Output of a DFT surrogate for possibly hypothetical materials (not calculations)

With ML-r2SCAN+rVV10, we obtain for orthorhombic Ir₃Si₄(100) with a cubic FeCo(110) overlayer (remark: this method failed a lab check) a work of interfacial separation of 3.79 J/m². With ML-r2SCAN with HSE06 band edges, we obtain for a film of YSe on CdTe(110) (remark: this method failed a lab check) a Schottky barrier to the conduction band of 0.11 eV. Calculations on amorphous Si68Sr32 oxynitride with 31% N with ML-r2SCAN with HSE06's shift (remark: a learned potential made the glass; this method failed a lab check) yield an estimated band gap energy by the Tauc method of 5.12 eV. Calculations on amorphous Be0.9Ga0.1O1.05 on Si with ML-r2SCAN with hybrid band edges (remark: a learned potential made the glass; this method failed a lab check) yield a conduction band discontinuity (Be₀.₉Ga₀.₁O₁.₀₅ relative to Si) of 2.14 eV. Calculations on a film of PtW on HfSiO₄ with ML-r2SCAN (remark: a learned potential made the glass) yield a W_sep (unrelaxed) of 1.15 J/m². Calculations on the (110) face of Tl₃SbSe₄ (I4̄3m) with an ML model of the study of adsorption in HSE06 (starting from r2SCAN's structures) yield a HSE06-calculated oxygen adsorption energy ΔE_O of 2.17 eV. With ML-r2SCAN, we obtain for the (001) face of titanium chromium germanide (TiCrGe) (Pnma) a workfunction of 4.20 eV. Calculations on intermetallic Au₂Zn₅ (C2/c) with ML-r2SCAN yield an ωp of 6.87 eV. With ML-PBEsol, we obtain for the (202̄1) face of intermetallic PtMo₄ (P6/mmm) a specific surface energy of 2.96 J/m². Calculations on F migration by the vacancy mechanism in BaSrCa2Se2OF2 (Fmm2) (charge: -1, path: the easiest) with ML-HSE06 on a learned potential's paths yield a migration barrier of 1.07 eV. Calculations on melt-quenched amorphous As₀.₁₂Sb₀.₂₃Se₀.₅₂S₀.₁₃ with ML-r2SCAN+D3 (remark: a learned potential made the glass) yield a formation energy per atom (ΔEf) of -0.10 eV atom⁻¹. With ML-RPBE, we obtain for the (010) face of HgCu₂GeSeS₃ (Cm) a H adsorption energy (RPBE) of 0.46 eV. With ML-r2SCAN+rVV10 with HSE06 band edges, we obtain for O-site Cl in As₂O₅ (arsenic pentoxide) (C2/m) (remark: further charges may be stable) a (0/+) CTL above the VBM of 3.32 eV. Calculations on magnesium indium tin antimonide (MgIn₂SnSb₄) (I4̄2m) with ML-evGW0 yield an estimated band gap Eg of 0.77 eV. Calculations on the (100) face of intermetallic NbCr (P2/m) with ML-r2SCAN yield a workfunction of 3.78 eV. Calculations on cobalt tin germanide (CoSnGe) (Pc) with ML-r2SCAN yield an estimated band gap Eg of 0.00 eV. With ML-HSE06 with spin–orbit coupling, we obtain for an In₀.₅Ga₀.₅As₀.₉₃₇₅Sb₀.₀₆₂₅/Al₀.₇₅In₀.₂₅As heterostructure, pseudomorphic on InP(001) (remark: this method failed a lab check) a valence-band edge of In₀.₅Ga₀.₅As₀.₉₃₇₅Sb₀.₀₆₂₅ above that of In₀.₂₅Al₀.₇₅As of 0.41 eV. Calculations on a film of MgY on HfSiO₄, interfacial oxygen 2 nm⁻² with ML-r2SCAN (remark: a learned potential made the glass) yield a W_sep (unrelaxed) of 2.58 J/m². With ML-r2SCAN, we obtain for Rb₂SeO₃ (P321) an electron effective mass of 1.59 m_e. Calculations on a film of Pd₃Be on HfO₂ with ML-r2SCAN (remark: a learned potential made the glass; this method failed a lab check) yield an eWF of 4.58 eV. With ML-HSE06, we obtain for In-site Co in silver magnesium indium telluride (AgMg₂InTe₄) (I4̄2m) (remark: further charges may be stable) an acceptor ionization energy (-/0) of 0.28 eV. With ML-HSE06, we obtain for the (010) face of zinc scandium oxide (Zn₂Sc₂O₅) (Pc) (from the bulk band edges) a VBM depth below vacuum of 6.53 eV. With ML-r2SCAN+rVV10, we obtain for orthorhombic Cu₃Ge(100) with a hexagonal Ti(101̄0) overlayer (remark: this method failed a lab check) a work of interfacial separation of 3.79 J/m². With ML-r2SCAN, we obtain for SnBe₂SiAs₄ (I4̄) an ε∞ (r2SCAN) of 10.7. With ML-r2SCAN, we obtain for a neutral O vacancy in Cu₄Ni₄Ge₇BiO₂₄ (R3) (oxygen-rich environment) a formation energy of 2.04 eV. Calculations on Ni(001) deposited on WB(112) with ML-r2SCAN+rVV10 (remark: this method failed a lab check) yield a work of separation (WoS) of 4.70 J/m². With ML-r2SCAN, we obtain for WKO₃F (P2₁/m) (remark: without LO-TO splitting) a maximum zone-center phonon frequency (no LO-TO splitting) of 1008 cm⁻¹. With ML-r2SCAN+rVV10, we obtain for melt-quenched amorphous Ga₀.₀₆As₀.₀₂Te₀.₉₂ (remark: a learned potential made the glass) a formation energy per atom (E_form) of 0.07 eV atom⁻¹. Calculations on an InAs/Al₀.₅In₀.₅As heterostructure, pseudomorphic on In₀.₆₂₅Al₀.₃₇₅As(001) with ML-HSE06 with spin–orbit coupling (remark: this method failed a lab check) yield a valence-band edge of InAs above that of In₀.₅Al₀.₅As of 0.36 eV. With ML-PBEsol, we obtain for Mn6PdAuCN (P422) a ρ(300 K) of 74 μΩ·cm. With ML-r2SCAN with HSE06's shift, we obtain for amorphous Hf oxynitride with 57% N (remark: a learned potential made the glass; this method failed a lab check) an estimated band gap energy by the Tauc method of 3.08 eV. With ML-HSE06 with spin–orbit coupling, we obtain for an In₀.₂₅Al₀.₁₂₅Ga₀.₆₂₅As/GaSb₀.₁₂₅As₀.₈₇₅ heterostructure, pseudomorphic on AlAs(001) (remark: this method failed a lab check) a conduction-band edge of GaAs₀.₈₇₅Sb₀.₁₂₅ above that of In₀.₂₅Al₀.₁₂₅Ga₀.₆₂₅As of 0.07 eV.